A fitted model's guesses for materials that may not exist (not simulated directly):

Calculations on CaSbO2At (Cmcm) with ML-r²SCAN yield a vibrational free energy (200 K) of 20.9 meV/atom.
With ML-r²SCAN, we obtain for Na6WSe7O20 (P63/mmc) a vibrational free energy (200 K) of 48.5 meV/atom.
With ML-r2SCAN+rVV10, we obtain for ordered MgTe0.75Se0.25 (R3m) a vibrational free energy (200 K) of 1.8 meV/atom.
Calculations on Ru2CoSr3O9 (P-3m1) with ML-r2SCAN+U yield a vibrational free energy (200 K) of 45.3 meV/atom.
Calculations on SnGeS (P4/nmm) with ML-r²SCAN yield a vibrational free energy (200 K) of -2.0 meV/atom.
Calculations on NaCa5InTeS6 (I4/mmm) with ML-r2SCAN+rVV10 yield a vibrational free energy (200 K) of 13.6 meV/atom.
Calculations on La2CrO6 (Aea2) with ML-r²SCAN yield a vibrational free energy (200 K) of 48.7 meV/atom.
Calculations on SnEr2Te5 (Pbam) with ML-r²SCAN yield a vibrational free energy (200 K) of -22.7 meV/atom.
Calculations on RbNaHfF6 (P-31c) with ML-r²SCAN yield a vibrational free energy (200 K) of 18.5 meV/atom.
With ML-r²SCAN, we obtain for VCa3SbSe2O14 (P21/c) a vibrational free energy (200 K) of 64.0 meV/atom.
Calculations on RhRuFeSi (F-43m) with ML-r²SCAN yield a vibrational free energy (200 K) of 25.2 meV/atom.
With ML-r²SCAN, we obtain for A-site-ordered spinel Cr4InCuSe8 a vibrational free energy (200 K) of 9.7 meV/atom.
With ML-r2SCAN+rVV10, we obtain for Be5Te4S (R3m) a vibrational free energy (200 K) of 41.2 meV/atom.
Calculations on ZnAlF5 (C2/c) with ML-r²SCAN yield a vibrational free energy (200 K) of 49.8 meV/atom.
With ML-r²SCAN, we obtain for Ga4As3PO16 (C2/m) a vibrational free energy (200 K) of 75.4 meV/atom.
Calculations on IrMo (Pmma) with ML-r²SCAN yield a vibrational free energy (200 K) of 10.5 meV/atom.
Calculations on CdRbBO3 (P213) with ML-r²SCAN yield a vibrational free energy (200 K) of 57.3 meV/atom.
With ML-r²SCAN, we obtain for Y4Zr3O12 (P-1) a vibrational free energy (200 K) of 54.8 meV/atom.
With ML-r²SCAN, we obtain for Al2GeS (Pna21) a vibrational free energy (200 K) of 30.3 meV/atom.
With ML-r²SCAN, we obtain for Cs2SeO4 (cesium selenate) (Pnma) a vibrational free energy (200 K) of 25.0 meV/atom.
Calculations on BiGeRuO6 (P312) with ML-r2SCAN+U yield a vibrational free energy (200 K) of 56.6 meV/atom.
Calculations on CdF2·2H2O (C2221) with ML-r²SCAN yield a vibrational free energy (200 K) of 155.9 meV/atom.
With ML-r²SCAN, we obtain for Mn3Rh4Au (I4/mmm) a vibrational free energy (200 K) of 9.1 meV/atom.
With ML-r2SCAN+U, we obtain for TaNiBiO6 (P42nm) a vibrational free energy (200 K) of 53.6 meV/atom.